| Compound | Method | Remark | Electron barrier [eV] |
|---|---|---|---|
| Ag5SbS4(010) (Cmc2_1) with an Au(111) (Fm-3m) overlayer | ML-r²SCAN+rVV10 with HSE06 band edges | this method failed a lab check | 0.69 |
| CaO(100) (Fm-3m) with a CoSi(110) (P2_13) overlayer | ML-r²SCAN+rVV10 with HSE06 band edges | this method failed a lab check | 2.15 |
| P21/m Ta2Se3(10-1) on P3121 Se(10-10) | ML-r²SCAN+rVV10 with HSE06 band edges | this method failed a lab check | 0.79 |
| La2Si2O7(001) (P2_1/c) with a NbP(101) (I4_1md) overlayer, lattice match 3 | ML-r²SCAN+rVV10 with HSE06 band edges | this method failed a lab check | 2.96 |
| Cmcm CaAg(001) on F-43m LiZnN(100) | ML-r²SCAN+rVV10 with HSE06 band edges | this method failed a lab check | 0.64 |
| GaSb(110) (F-43m) with a Co2FeAl(110) (Fm-3m) overlayer | ML-r²SCAN+rVV10 with HSE06 band edges | this method failed a lab check | 0.24 |
| Cu3AsS4(010) (Pmn2_1) with a PtIn2(111) (Fm-3m) overlayer | ML-r²SCAN+rVV10 with HSE06 band edges | this method failed a lab check | 0.39 |
| CdF2(110) (Fm-3m) with a CuAl(001) (C2/m) overlayer, lattice match 2 | ML-r²SCAN+rVV10 with HSE06 band edges | this method failed a lab check | 0.08 |
| Cu2WS4(001) (I-42m) with a ZrSiSe(001) (P4/nmm) overlayer | ML-r²SCAN+rVV10 with HSE06 band edges | this method failed a lab check | 0.76 |
| BaBiO3(010) (C2/m) with a Re(10-10) (P6_3/mmc) overlayer | ML-r²SCAN+rVV10 with HSE06 band edges | this method failed a lab check | -0.25 |
| I4/mcm Ta2Ni(110) on I-42d ZnSiAs2(110) | ML-r²SCAN+rVV10 with HSE06 band edges | this method failed a lab check | 1.05 |
| La2Sn2O7(100) (Fd-3m) with a FePt(100) (P4/mmm) overlayer | ML-r²SCAN+rVV10 with HSE06 band edges | this method failed a lab check | 1.01 |
| CdSe(100) (F-43m) with a Cu3Ge(100) (Pmmn) overlayer | ML-r²SCAN+rVV10 with HSE06 band edges | this method failed a lab check | 0.27 |
| MgAs4(100) (P4_12_12) with a SrSn2As2(0001) (R-3m) overlayer | ML-r²SCAN+rVV10 with HSE06 band edges | this method failed a lab check | 0.74 |
| Fm-3m Al(111) on Pm-3m BaSnO3(100), fit 3 | ML-r²SCAN+rVV10 with HSE06 band edges | this method failed a lab check | -0.63 |
| NdSe2(100) (P2_1/c) with a Nb3Si2(110) (P4/mbm) overlayer | ML-r²SCAN+rVV10 with HSE06 band edges | this method failed a lab check; 4f levels left out | -0.20 |
| SiC(110) (F-43m) with a ThN(100) (Fm-3m) overlayer | ML-r²SCAN+rVV10 with HSE06 band edges | this method failed a lab check | 0.75 |
| ZnSe(110) (F-43m) with a VRh3(110) (Pm-3m) overlayer | ML-r²SCAN+rVV10 with HSE06 band edges | this method failed a lab check | 0.87 |
| BiVO4(010) (Pbcn) with a HfN(100) (Fm-3m) overlayer | ML-r²SCAN+rVV10 with HSE06 band edges | this method failed a lab check | 0.28 |
| B4C(010) (Cm) with a MoP2(010) (Cmc2_1) overlayer, lattice match 2 | ML-r²SCAN+rVV10 with HSE06 band edges | this method failed a lab check | 2.02 |
| KO(111) (Cmce) with a MoSi2(101) (I4/mmm) overlayer | ML-r²SCAN+rVV10 with HSE06 band edges | this method failed a lab check | 3.42 |
| La2Sn2O7(100) (Fd-3m) with a Mo(111) (Im-3m) overlayer | ML-r²SCAN+rVV10 with HSE06 band edges | this method failed a lab check | 0.54 |
| AgCoO2(0001) (P6_3/mmc) with a Fe3O4(111) (Fd-3m) overlayer | ML-r²SCAN+rVV10 with HSE06 band edges | this method failed a lab check | 1.49 |
| HfZrO4(001) (P-1) [baddeleyite (001)] with a LaCd(100) (Pm-3m) overlayer | ML-r²SCAN+rVV10 with HSE06 band edges | this method failed a lab check | 0.71 |